Values estimated by a neural network

[ML-r2SCAN+rVV10] glassy SiC (atomic ratio Si:C = 75:25, density 2.454 g/cm³) (remark: a learned potential made the glass): formation energy per atom = 0.3 eV atom⁻¹
[ML-r2SCAN+rVV10] glassy S0.49Se0.4Si0.11 (remark: a learned potential made the glass): formation energy per atom = -0.1 eV atom⁻¹
[ML-r2SCAN+rVV10] glassy Sb0.5Se0.27Te0.17Y0.06 (remark: a learned potential made the glass): formation energy per atom = -0.2 eV atom⁻¹
[ML-r2SCAN+rVV10] glassy Sn0.4B0.32Ti0.28O1.84 (remark: a learned potential made the glass): formation energy per atom = -2.4 eV atom⁻¹
[ML-r2SCAN+rVV10] glassy silicon gallium oxynitride (Ga/(Si+Ga) = 0.44, N/(N+O) = 0.06) (remark: a learned potential made the glass): formation energy per atom = -2.4 eV atom⁻¹
[ML-r2SCAN+rVV10] glassy B0.47Si0.23Al0.18Te0.12O1.68 (remark: a learned potential made the glass): formation energy per atom = -2.6 eV atom⁻¹
[ML-r2SCAN+rVV10] glassy S0.42Ge0.34Te0.24 (remark: a learned potential made the glass): formation energy per atom = -0.1 eV atom⁻¹
[ML-r2SCAN+rVV10] a-Fe0.67C0.26Si0.07 (density 1.824 g/cm³) (remark: a learned potential made the glass): formation energy per atom = 0.3 eV atom⁻¹
[ML-r2SCAN+rVV10] glassy hafnium aluminum scandium oxynitride (Al/(Hf+Al+Sc) = 0.35, Sc/(Hf+Al+Sc) = 0.07, N/(N+O) = 0.47) (remark: a learned potential made the glass): formation energy per atom = -2.6 eV atom⁻¹
[ML-r2SCAN+rVV10] amorphous In65Ga20Zn15 oxide (remark: a learned potential made the glass): formation energy per atom = -1.8 eV atom⁻¹
[ML-r2SCAN+rVV10] glassy silicon aluminum boron oxynitride (Al/(Si+Al+B) = 0.24, B/(Si+Al+B) = 0.1, N/(N+O) = 0.65) (remark: a learned potential made the glass): formation energy per atom = -1.7 eV atom⁻¹
[ML-r2SCAN+rVV10] glassy In0.76Hf0.24O1.62 (remark: a learned potential made the glass): formation energy per atom = -2.3 eV atom⁻¹
[ML-r2SCAN+rVV10] glassy Sn0.87Zn0.09Ga0.04O1.89 (remark: a learned potential made the glass): formation energy per atom = -1.7 eV atom⁻¹
[ML-r2SCAN+rVV10] glassy S0.58Te0.36Bi0.06 (remark: a learned potential made the glass): formation energy per atom = 0.1 eV atom⁻¹
[ML-r2SCAN+rVV10] glassy S0.61Se0.29Ge0.1 (remark: a learned potential made the glass): formation energy per atom = 0.0 eV atom⁻¹
[ML-r2SCAN+rVV10] glassy Sr0.56N0.44 (density 2.565 g/cm³) (remark: a learned potential made the glass): formation energy per atom = -0.8 eV atom⁻¹